Crystal & Space group & Case & Method & Result \\
\hline
orthorhombic Cs2 Nb1 O8 Ta1 Tl4 & Pnma, #62 & - & ML-r²SCAN+rVV10 & rigidity modulus 9 GPa \\
tetragonal Cu1 F6 Sr2 & I4/mmm, #139 & - & ML-r²SCAN+U & predicted E_gap 1.8 eV \\
Se75Ge14Sb11 glass & - & - & an ML model of a learned potential & density 4.4 g/cm³ \\
CdV2O6 & C2/m & - & ML-r²SCAN and HSE06 & optical dielectric constant 4.7 \\
tetragonal Au2 Ba4 Ca1 O8 & I4/mmm, #139 & - & ML-r2SCAN meta-GGA & total (electronic + ionic) dielectric constant 17 \\
orthorhombic Ag1 Se6 Ta3 & Cmc2_1, #36 & - & ML-HSE06 hybrid DFT & predicted E_gap 0.0 eV \\
tetragonal Ge3 La1 Pt2 (101) surface & I4/mmm, #139 & - & ML-r2SCAN meta-GGA & E_vac − EF 3.6 eV \\
monoclinic Al3 Cs1 Cu2 Hg4 S1 Te9 & Cc, #9 & temperature: 300 & ML-r2SCAN meta-GGA & directionally averaged lattice thermal conductivity κl at 300 K for a monoisotopic composition (Peierls–Boltzmann equation, r2SCAN) 0.4 W/(m·K) \\